Learned estimates of DFT results for known or invented materials.

Ca2In2Zn in I41md by ML-r2SCAN -> elastic constant (C44) 28.9 GPa
Zr2Zn2Co3Ru in #42 by ML-r2SCAN -> elastic constant (C44) 58.0 GPa
Sc4SiN3 in #221 by ML-r2SCAN -> elastic constant (C44) 115.4 GPa
HfBC in #194 by ML-r2SCAN -> elastic constant (C44) 195.0 GPa
HfSnS3 in R-3 by ML-r²SCAN+rVV10 -> elastic constant (C44) 10.7 GPa
K2AgAu3Sn4 in #115 by ML-r2SCAN -> elastic constant (C44) 14.9 GPa
WV5(PO4)6 in #1 by ML-r²SCAN+U -> elastic constant (C44) 55.6 GPa
SrLi2Zn6 in P6/mmm by ML-r2SCAN -> elastic constant (C44) 21.0 GPa
ScMnNi2 in #123 by ML-r2SCAN -> elastic constant (C44) 70.8 GPa
Li2ZnPtTi2O8 in P212121 by ML-r2SCAN -> elastic constant (C44) 65.7 GPa
SrPt2SnSb in #11 by ML-r²SCAN+rVV10 -> elastic constant (C44) 25.6 GPa
LaSc2IrClF2 in #65 by ML-r²SCAN+rVV10 -> elastic constant (C44) 20.6 GPa
Ti11Co6P8Pd8Ru2 in Pmmn by ML-r2SCAN -> elastic constant (C44) 87.9 GPa
Fe2NbMoB4 in Amm2 by ML-r2SCAN -> elastic constant (C44) 195.9 GPa
ScGaBi3RuO10 in #14 by ML-r2SCAN -> elastic constant (C44) 76.9 GPa
CuScTe in Pnma by ML-r2SCAN -> elastic constant (C44) 34.0 GPa